Estimates from a network trained on simulations (not calculations):

We ran ML-HSE06 on the (103) surface of tetragonal Ba₃Sb₂O₆ (I4/mmm, no. 139) (from the bulk band edges) and found that its IP is 3.02 eV. When orthorhombic NbOF₃ (P2₁2₁2₁, no. 19) is calculated with ML-r2SCAN, the hole effective mass is 5.2 m_0. When the Fe(110)–ML SnS interface is calculated with ML-r2SCAN+rVV10, the energy per unit area to separate the interface into unrelaxed slabs is 3.09 J/m². When Hf(0001)/MgWO₄(−111) is calculated with ML-r2SCAN+rVV10 (remark: this method failed a lab check), the reversible work per unit area to separate the interface into two free surfaces is 2.86 J/m². We ran ML-HSE06 + SOC on GaP0.4375Sb0.5625/In0.75Al0.25As0.1875P0.8125 on InP(001) (remark: this method failed a lab check) and found that its Ev(first layer) - Ev(second layer) is 0.76 eV. We ran ML-r2SCAN on the (11-20) surface of trigonal lanthanum carbide La₃C₂ (P3m1, no. 156) and found that its surface energy is 0.71 J/m². We ran ML-r2SCAN on neutral V_Si in orthorhombic zirconium silicide ZrSi₂ (Fddd, no. 70) (Si-rich) and found that its E_form is 1.95 eV. When the (120) surface of orthorhombic Zn₆O₃Cl₆ (P2₁2₁2₁, no. 19) is calculated with ML-r2SCAN+rVV10, the IP is 7.29 eV.